Output of a DFT surrogate for real and hypothetical materials

According to ML-DFT-r2SCAN, Ba2SrHf3W3O18 in Cmcm has a high-frequency dielectric constant of 4.38. According to ML-DFT-HSE06, amorphous Sb oxide (remark: a learned potential made the glass) has an estimated bandgap with tail states of 3.37 eV.